{"formula": "Fr2RbTl6Pd6F21", "sg": "Pma2", "xc": "ML-r²SCAN", "remark": "without LO-TO splitting", "highest zone-center phonon [cm-1]": 534}
{"formula": "BSb3Se6", "sg": "P-1", "xc": "ML-r2SCAN+rVV10", "remark": "without LO-TO splitting", "highest zone-center phonon [cm-1]": 763}
{"formula": "strontium calcium chromium nitride (SrCa2CrN4)", "sg": "Pmn2_1", "xc": "ML-r²SCAN", "remark": "without LO-TO splitting", "highest zone-center phonon [cm-1]": 875}
{"formula": "Bi2S3", "sg": "Pnma", "xc": "ML-r²SCAN", "remark": "without LO-TO splitting", "highest zone-center phonon [cm-1]": 299}